Machine-learning estimates for known or invented materials (not simulated directly).

With ML-r²SCAN+rVV10, we obtain for a hexagonal TaB₂(101̄1)/orthorhombic Nb₂B₃(010) stack (remark: this method failed a lab check) a work of interfacial separation of 4.2 J/m².
With ML-r²SCAN+rVV10, we obtain for Hf–Si–Al–O glass (15.9 at.% Hf, 15.5 at.% Si, 2.4 at.% Al and 66.3 at.% O) (remark: a learned potential made the glass) a ρ of 5.5 g/cm³.
With ML-r²SCAN+rVV10, we obtain for Rb6MgIn2Co2Se10 [P-1] a bulk modulus K of 22 GPa.
Calculations on Na3AgGeNb2WO12 [C2] with ML-r2SCAN yield a shear modulus μ of 54 GPa.
Calculations on substitutional chlorine on the oxygen site (Cl(O)) in trigonal GeO₂ [P3₁21] with ML-r²SCAN with HSE06 band edges (remark: further charges may be stable) yield a (+/0) level relative to the valence band maximum of 4.4 eV.
Calculations on rhombohedral Ta₂MgB₆ [R3̄m] with ML-r2SCAN yield a room-temperature resistivity of 10 μΩ-cm.
Calculations on the (100) facet of tetragonal Mn₄TbB₄ [P4₂/nmc] with ML-r2SCAN yield an E_vac − E_F of 3.8 eV.
With ML-r2SCAN, we obtain for trigonal La₃Ag₂TlSb₄S₁₂ [P3̄m1] (temperature: 300) a κ_L (avg., isotopically pure, 300 K, r2SCAN-BTE) of 0.6 W/(m·K).
With ML-HSE06, on the structure from r²SCAN+rVV10, we obtain for trigonal K₂SeO₃ [P3̄m1] a HSE06 electronic dielectric constant of 2.5.
With ML-r²SCAN on a learned potential's paths, we obtain for migration of the rhodium interstitial in trigonal Zn₆RhNi₂ [P3̄m1] (path: the easiest) an activation energy for migration of 0.7 eV.
Calculations on a crystalline Pt₃W electrode on HfO₂ with ML-r2SCAN (remark: a learned potential made the glass) yield a work per unit area to separate the interface without relaxation of 2.4 J/m².
Calculations on Pmc21 ScAlN2(110) [wurtzite (10-10)] on R-3m AgScO2(0001) with ML-r²SCAN+rVV10 (remark: this method failed a lab check) yield a work of interfacial separation of 1.9 J/m².
Calculations on tetragonal Ga₁₂Cs₈Sb₅P₁₅ [P4₂/mnm] (temperature: 300) with ML-r²SCAN+rVV10 yield a κ_L (avg., isotopically pure, 300 K, r2SCAN-BTE) of 1.7 W/(m·K).
With ML-r2SCAN, we obtain for orthorhombic PtPbSe [Pca2₁] a shear modulus μ of 47 GPa.
Calculations on glassy CoFeLaB (atomic ratio Co:Fe:La:B = 42:28:15:15) with ML-r2SCAN (remark: a learned potential made the glass) yield a formation energy of 0.0 eV atom⁻¹.
With ML-r2SCAN, we obtain for the (11-21) surface of SrHgSn [P63mc] a surface energy of 0.7 J/m².